ML estimates for materials that may not exist (not calculations)

compound	space group	case	method	γ_surf [J/m2]
MgZn2Se3	Imm2	(010) surface	ML-r2SCAN+D4	0.48
double perovskite Ca3TeO6	-	(11-1) surface	ML-r²SCAN	1.29
Nd4 O14 Sn3 Ti1	R-3m	(10-14) surface	ML-r²SCAN	1.45
Ba1 Ca1 Mn1 S3	Pnma	(102) surface	ML-r2SCAN+rVV10	0.76
Ni2 V3	P-3m1	(10-12) surface	ML-r²SCAN	2.46
Ca1 Cd3 Mg8 S12	P1	(1-34) surface	ML-r²SCAN	0.58
Cu4 Mg8 Sc1	I4/mmm	(211) surface	ML-r²SCAN	1.05
O2 V3	P4/mmm	(111) surface	ML-r²SCAN	1.85
Sc2ZrO5	Cmc21	(110) surface	ML-r²SCAN	1.06
CaF2	P4/mnc	(101) surface	ML-r2SCAN+rVV10	0.70
Ni2MoO4	Cmce	(010) surface	ML-r2SCAN+U	1.13
Hf1 O6 Si1 Sr2	Fm-3m	(311) surface	ML-r²SCAN	1.39